Approximate values from a learned model for real and hypothetical materials:

The V_{O} defect in Fe12GeO20 (I23) (in the growth that favours it most) was studied in ML-r2SCAN with HSE06 band edges (remark: further charges may be stable), where its ΔHf (EF = E_VBM + Eg/2) equals 0.64 eV.
Within an ML model of the study of a defect (r2SCAN, against HSE06's band edges), the Sn_{As} defect in AlAs (aluminum arsenide) (C222_1) (remark: further charges may be stable) is found to have an E_form (mid-gap Fermi level, growth conditions favoring the defect) of 1.43 eV.
The Li_{i} defect in MgHg2Te3 (magnesium mercury telluride) (Imm2) was studied in an ML model of the study of a defect (r2SCAN+rVV10, against HSE06's band edges) (remark: further charges may be stable), where its E_form (mid-gap Fermi level, growth conditions favoring the defect) equals 0.17 eV.
K on the Rb site in tetragonal Rb2KScF6 (in the growth that favours it most) was studied in ML-r2SCAN+rVV10 with HSE06 band edges (remark: further charges may be stable), where its ΔHf (EF = E_VBM + Eg/2) equals -0.21 eV.
The Nb_{Si} defect in SiC (silicon carbide) (R3m) was studied in an ML model of the study of a defect (r2SCAN, against HSE06's band edges) (remark: further charges may be stable), where its E_form (mid-gap Fermi level, growth conditions favoring the defect) equals 3.38 eV.
The Ge_{Si} defect in AgCuCdSiSe4 (I-4) (in the growth that favours it most) was studied in ML-r2SCAN with HSE06 band edges (remark: further charges may be stable), where its ΔHf (EF = E_VBM + Eg/2) equals 0.15 eV.
The V_{Se} defect in AgAlSe2 (silver aluminium selenide) (I-42d) (in the growth that favours it most) was studied in ML-r2SCAN with HSE06 band edges (remark: further charges may be stable), where its ΔHf (EF = E_VBM + Eg/2) equals 2.14 eV.
The F_{Se} defect in MgZnSnSe4 (magnesium zinc tin selenide) (I-4) (in the growth that favours it most) was studied in ML-r2SCAN with HSE06 band edges (remark: further charges may be stable), where its ΔHf (EF = E_VBM + Eg/2) equals 1.83 eV.
Within ML-r2SCAN with HSE06 band edges, the Sn_{Mg} defect in MgSnP2 (magnesium tin phosphide) (I-42d) (in the growth that favours it most) (remark: further charges may be stable) is found to have a ΔHf (EF = E_VBM + Eg/2) of 0.66 eV.
Within ML-r2SCAN with HSE06 band edges, interstitial S in IrNa2SbS4 (I-42m) (in the growth that favours it most) (remark: further charges may be stable) is found to have a ΔHf (EF = E_VBM + Eg/2) of 1.10 eV.
Within ML-r2SCAN with HSE06 band edges, the Se_{Fe} defect in FeScSe3 (iron scandium selenide) (P2_1/m) (in the growth that favours it most) (remark: further charges may be stable) is found to have a ΔHf (EF = E_VBM + Eg/2) of 1.33 eV.
Li on Mg's site in MgCd3O4 (P-43m) (in the growth that favours it most) was studied in ML-r2SCAN with HSE06 band edges (remark: further charges may be stable), where its ΔHf (EF = E_VBM + Eg/2) equals 1.50 eV.
Within an ML model of the study of a defect (r2SCAN, against HSE06's band edges), interstitial Co in Mg4AlBH2O8 (Ama2) (remark: further charges may be stable) is found to have an E_form (mid-gap Fermi level, growth conditions favoring the defect) of 3.45 eV.
The Ni_{Ta} defect in BaCuTaS4 (barium copper tantalum sulfide) (P2_1/m) (in the growth that favours it most) was studied in ML-r2SCAN with HSE06 band edges (remark: further charges may be stable), where its ΔHf (EF = E_VBM + Eg/2) equals 1.50 eV.
The Co_{In} defect in InAs (indium arsenide) (F-43m) was studied in an ML model of the study of a defect (r2SCAN+rVV10, against HSE06's band edges) (remark: further charges may be stable), where its E_form (mid-gap Fermi level, growth conditions favoring the defect) equals 1.44 eV.
The Cs_{i} defect in RbK5Te3 (rubidium potassium telluride) (C2/c) was studied in an ML model of the study of a defect (r2SCAN+rVV10, against HSE06's band edges) (remark: further charges may be stable), where its E_form (mid-gap Fermi level, growth conditions favoring the defect) equals 0.09 eV.
The Pb_{Sr} defect in SrPbO2 (strontium lead oxide) (I4_1/amd) (in the growth that favours it most) was studied in ML-r2SCAN with HSE06 band edges (remark: further charges may be stable), where its ΔHf (EF = E_VBM + Eg/2) equals 0.10 eV.
Interstitial H in MgAl2S4 (Pnma) (in the growth that favours it most) was studied in ML-r2SCAN with HSE06 band edges (remark: further charges may be stable), where its ΔHf (EF = E_VBM + Eg/2) equals 1.68 eV.
The Gd_{Ga} defect in GaAl3Sb4 (gallium aluminum antimonide) (P-43m) (in the growth that favours it most) was studied in ML-r2SCAN+rVV10 with HSE06 band edges (remark: further charges may be stable), where its ΔHf (EF = E_VBM + Eg/2) equals 2.05 eV.
Within an ML model of the study of a defect (r2SCAN, against HSE06's band edges), the Ni_{Ag} defect in wurtz-stannite Ag2CdSiS4 (remark: further charges may be stable) is found to have an E_form (mid-gap Fermi level, growth conditions favoring the defect) of 0.69 eV.
The Dy_{Mg} defect in Mg2GeO4 (magnesium orthogermanate) (Pnma) (in the growth that favours it most) was studied in ML-r2SCAN with HSE06 band edges (remark: further charges may be stable), where its ΔHf (EF = E_VBM + Eg/2) equals 0.16 eV.
Within an ML model of the study of a defect (r2SCAN, against HSE06's band edges), interstitial H in LiBaGaTe3 (Cmcm) (remark: further charges may be stable) is found to have an E_form (mid-gap Fermi level, growth conditions favoring the defect) of 1.23 eV.
Yb on Sc's site in YSc3O6 (P21/m) was studied in an ML model of the study of a defect (r2SCAN, against HSE06's band edges, with one trapped carrier's self-interaction removed) (remark: further charges may be stable), where its E_form (mid-gap Fermi level, growth conditions favoring the defect) equals 0.20 eV.
The La_{Sr} defect in Sr6Y2Al4O15 (strontium yttrium aluminum oxide) (C2) (in the growth that favours it most) was studied in ML-r2SCAN with HSE06 band edges (remark: further charges may be stable), where its ΔHf (EF = E_VBM + Eg/2) equals -1.24 eV.